Estimates for ideal, clean interfaces

With ML-r2SCAN+rVV10, we obtain for the TiAlN2(110) [rock salt (100)]/RuSb2(101) interface (remark: this method failed a lab check: work of separation) a work of separation of 1.5 J/m².

Calculations on the Ni3P(100)/SrHg(100) interface with ML-r2SCAN+rVV10 yield a work of separation of 2.44 J/m².

With ML-r2SCAN+rVV10, we obtain for the MgAl2Se4(0001)/RbLuO2(10-14) interface a work of separation of 0.29 J/m².

Calculations on the TmN(100)/SrMoO4(001) interface with ML-r2SCAN+rVV10 yield a work of separation of 0.7 J/m².

Calculations on the Pt2Si(100)/HfGe2(010) interface with ML-r2SCAN+rVV10 yield a work of separation of 2.88 J/m².

With ML-r2SCAN+rVV10, we obtain for the Co2Si(001)/InS(010) interface (remark: this method failed a lab check: work of separation) a work of separation of 2.35 J/m².

With ML-r2SCAN+rVV10, we obtain for Au(001) on TiAl-ended Ti3AlN(001) (antiperovskite structure) (remark: this method has passed no lab check, and failed one on pairs that react) a work of separation of 3.18 J/m².

With ML-r2SCAN+rVV10, we obtain for the Pb(100)/TaGe2(10-10) interface a work of separation of 1.56 J/m².

Calculations on Ag(001) on Al-ended Ta2AlC(0001) (211 MAX structure) with ML-r2SCAN+rVV10 (remark: this method has passed no lab check, and failed one on pairs that react) yield a work of separation of 2.68 J/m².

Calculations on the RuAl(100)/NdCd(110) interface with ML-r2SCAN+rVV10 yield a work of separation of 4.15 J/m².

With ML-r2SCAN+rVV10, we obtain for the InTe(100)/MgTe2(100) interface (remark: this method failed a lab check: work of separation) a work of separation of 0.36 J/m².

With ML-r2SCAN+rVV10, we obtain for P4/mmm NbIr(100) on R-3m Sr2NBr(0001) (remark: this method failed a lab check: work of separation) a work of separation of 0.79 J/m².